Rough figures, taken from calculations and perturbed at random.

This section concerns C on As's site next to Si on Ga's site in CuAu-I ordered InGaAs2 (P-4m2, an ordered alloy) (remark: C_As–Si_Ga(0) can rearrange into a lower defect), whose pair binding energy (positive = bound) for Fermi level at the valence band maximum in approximate DFT-HSE06 is about 0.54 eV.
If approximate DFT-HSE06 is used for Mg on Hf's site next to a vacancy of O in HfZrO4 (Pc, an ordered alloy) (remark: the host may rearrange around Mg_Hf–v_O(+2); a lower state of Mg_Hf–v_O(+2) may be missing), the resulting trap depth E_c − E_t (2+/0) is about 4.27 eV.
Using approximate PBE0, we find that the pair binding energy (positive = bound) for Mg(Hf)^{0} + Y(Hf)^{1-} → (Mg(Hf)-Y(Hf))^{1-} for a defect pair of an Y-for-Hf substitution and a Mg-for-Hf substitution (YHf–MgHf) in baddeleyite-type hafnium oxide is about 0.41 eV.
Method: approximate DFT-HSE06; property: pair binding energy (positive = bound) for neutral pair from neutral constituents; structure: a defect pair of an O-for-S substitution and a Nb-for-Mo substitution (OS–NbMo) in 2H-molybdenum disulfide; value: about 0.8 eV.
The valence band step from the substrate to the film that approximate r²SCAN+rVV10 with HSE06 band edges assigns to zinc selenide (110) [F-43m] with a SrAu2O4(110) [I4_1/a] overlayer is -0.83 eV.
For the valence band step from the substrate to the film for 4H SiC(10-10) on Fmmm Cs2P3(001), the approximate r²SCAN+rVV10 with HSE06 band edges value is about -1.53 eV.
The approximate DFT-r2SCAN Gibbs free energy of grain boundary segregation for the Pt host with K solute at T = 800 K is -0.99 eV.
For reference, the approximate r²SCAN (VASP, unrelaxed) segregation energy relative to the bulk for the As-doped a-Ti0.50Ge0.50/Ge contact (sample 2, dopant on Ge site 1 in plane 3, with 4 Ge neighbors) is about -0.57 eV.
With exchange and correlation described by approximate DFT-r2SCAN, the formation energy of a vacancy for vacancy-assisted diffusion of substitutional Al on Ag sites in fcc silver is 0.68 eV.
The short answer is that the approximate DFT-HSE06 pair binding energy (positive = bound) for neutral pair from neutral constituents for a defect pair of a native Si interstitial and substitutional Sb (Si(i)–Sb(Si)) in diamond cubic silicon is about -0.17 eV.
